Surrogate-model predictions

ML-estimated HSE06 gives the nearest-neighbour pair of the Sb_Zr substitutional defect and substitutional Y on the Si site in ZrSiO4 (space group I41/amd) a pair binding energy (Sb_Zr(+1) + Y_Si(0) → Sb_Zr–Y_Si(+1)) of 0.49 eV.
estimated HSE06 gives silver replacing a gallium atom paired with arsenic in place of one gallium atom in monoclinic Ga2O3 a binding energy (positive if they attract) (Ag_Ga(-1) + As_Ga(+2) → Ag_Ga–As_Ga(+1)) of 1.2 eV.
surrogate HSE06 gives Al on Ga's site next to Ga on Zn's site in InGaZnO4 (space group P2/m) (an ordered alloy) a complex binding energy with E_F at the conduction band's bottom of 0.02 eV.
ML-estimated HSE06 predicts that a single Cr interstitial with Se at a site normally held by N as its nearest neighbour in beta-Si3N4 has a binding energy when E_F lies at mid-gap of -0.17 eV.
ML-predicted HSE06 predicts that Ga on Al's site next to Te on N's site in wurtzite AlN has a binding energy (positive if they attract) (Ga_Al(0) + Te_N(+2) → Ga_Al–Te_N(+2)) of 0.23 eV.
surrogate HSE06 gives a Ba atom occupying a Ce site next to I on the O site in cubic CeO2 an energy released by the reaction Ba_Ce(-2) + I_O(+1) → Ba_Ce–I_O(-1) of 0.95 eV.
ML-HSE06 predicts that C on O's site next to C on Y's site in cubic Y2O3 has a pair binding energy at total charge +5 of 2.88 eV.
ML-HSE06 predicts that P substituting for Sc in the first coordination shell of Mg substituting for Sc in bixbyite Sc2O3 has a complex binding energy for total charge -1 of 0.26 eV.
surrogate HSE06 gives F at a site normally held by Te paired with P on the Te sublattice at nearest-neighbour distance in cubic CdTe a binding energy for E_F pinned at mid-gap of 0.44 eV.
surrogate HSE06 gives Ge on Zr's site next to interstitial Mn in monoclinic ZrO2 a binding energy (positive if they attract) (Fermi level at the host's own trapped hole's level) of 0.41 eV.
ML-HSE06 predicts that the 1NN complex of the Be-on-Ge substitution with substitutional Sr on the Ge site in rutile GeO2 has a neutral-state association energy of 2.38 eV.
ML-estimated HSE06 predicts that the nearest-neighbour configuration of one Hf atom in place of a host Ga atom and C substituting for Ga in wurtzite GaN (space group P63mc) has a binding energy when E_F lies at the conduction band's bottom of 0.73 eV.